Output of a DFT surrogate for real and hypothetical materials (not calculations).

ML-DFT (r2SCAN) run on Nb14WGe (P-43m) finished: shear modulus = 45.5 GPa